- Hf11SnN16 in P-4: ML-hybrid DFT (HSE06) ε∞ 8.2
- amorphous In69Mg28Ga3 oxide: ML-DFT (r2SCAN) (remark: a learned potential made the glass) static dielectric constant 14.4
- LiAs2PO8 in P-1, No. 2: ML-r²SCAN+rVV10 enthalpy of formation -1.72 eV/atom
- HfZrBi in Pnma, No. 62: ML-r²SCAN+rVV10 predicted VBM–CBM gap 0.00 eV
- CaLa35Sb18P18 in P3m1: ML-DFT (r2SCAN) enthalpy of formation -1.64 eV/atom
- BaRuO4 in I4_1/amd, No. 141: ML-r²SCAN and HSE06 ε∞ 3.26
- TlSnPS4 in Pna2_1, No. 33: ML-r²SCAN, quasi-harmonic to first order mean linear thermal expansion coefficient at 300 K from r2SCAN 22.7 10⁻⁶/K
- La2Cu2O2TeS in P4mm, No. 99, substitutional N impurity at the S site, under the most favorable growth conditions for the defect: ML-r²SCAN with HSE06 band edges (remark: further charges may be stable) defect formation energy with EF halfway between the VBM and CBM 3.09 eV
- CuGa3As2Te2 in P-4m2, No. 115, substitutional Zn impurity at the Ga site, under the most favorable growth conditions for the defect: ML-r²SCAN+rVV10 with HSE06 band edges (remark: further charges may be stable) defect formation energy with EF halfway between the VBM and CBM -0.11 eV
- monolayer α-In2Se3 (octahedral In down)/Sb (01-12): ML-r²SCAN+rVV10 with HSE06 band edges (remark: this method failed a lab check) n-type barrier height -0.41 eV
- Sr0.5Pb0.5SnO3/LaAl0.5Y0.5O3 on PbSn0.5Ti0.5O3(001): an ML model of a dielectric-dependent hybrid with spin–orbit coupling (remark: this method failed a lab check) valence band offset (Sr0.5Pb0.5SnO3 relative to LaAl0.5Y0.5O3) 0.50 eV
- RhZr2S6 in R-3m, No. 166, neutral Zr vacancy, Zr-rich limit: ML-DFT (r2SCAN) E_form 7.47 eV
- 89.5SiO2-5.5La2O3-5Ta2O5 glass (mol%): ML-hybrid DFT (HSE06) (remark: a learned potential made the glass) predicted electronic band gap taking tail states into account 5.61 eV
- CdTe (001)–Zr3Au interface: ML-DFT (r2SCAN) interfacial energy 0.05 J m-2
- InHfSbO6 in P-31c, (0001) surface: ML-DFT (r2SCAN) E_surf 1.07 J m-2
- BL CuAlP2Se6: ML-r²SCAN+rVV10 (remark: this method failed a lab check) work of adhesion 0.270 J m-2
- Si0.56Mg0.44O1.115N0.296 glass: ML-hybrid DFT (HSE06) (remark: a learned potential made the glass) predicted electronic band gap taking tail states into account 4.39 eV
- AgTaO3 in R-3c, No. 167, substitutional Cr impurity at the Ta site: ML-r²SCAN with HSE06 band edges (remark: further charges may be stable) (0/-) acceptor level above the valence band 1.15 eV
- Ni(111) on AlF3(01−12) (rhombohedral trifluoride structure): ML-r²SCAN+rVV10 with HSE06 band edges n-type barrier height 2.17 eV
- Bi3AsS3 in P2_1/m, No. 11, (001) face: ML-r²SCAN+D4 ionization energy 5.27 eV
- C3H5N7O5 in P2_1, No. 4, (100) face: ML-r²SCAN+rVV10 ionization energy 6.96 eV
- grossite CaAl4O7 (110)/tetragonal CsAuCl3 (112) junction: ML-r²SCAN+rVV10 (remark: this method failed a lab check) interfacial work of separation 0.76 J m-2
- AlVS2O8 in P2_1/c, No. 14: ML-r²SCAN+D4 direction-averaged phonon thermal conductivity of the isotopically pure crystal at 300 K from the Boltzmann transport equation with r2SCAN 6.0 W/m·K
- monolayer SnS2/WSi2 (110): ML-r²SCAN+rVV10 with HSE06 band edges (remark: this method failed a lab check) n-type barrier height 0.37 eV